Estimates, from a fitted model

Columns: ML-estimated Debye θ [K]; ML-estimated shear modulus μ [gigapascals]
B0.48Gd0.52 = 310 50
Fm-3m Sn0.47In0.53Te = 170 17.3
Pr0.49Nd0.49Sb0.81Te1.21 = 210 29.6
BaAg2SnS2Se2 = 170 15.0
V2CrB2 = 860 203
MnCo2Si2 (I4/mmm, No. 139) = 510 95
La6SnS5 = 260 37.2
ZnInNaSe3 = 190 12.9
Ni2Sn1.2Ti1.8 = 360 61
CeHfNb = 160 25.2
HoAgAs2 = 250 40.5
TaPbTe2 = 130 18.0
BaCrSnP2 = 260 32.4
CsErO2 = 300 46.8
NdZr4AlIn2Pt = 270 51
La5Ta3Se6O7 (Pmmn, No. 59) = 250 38.7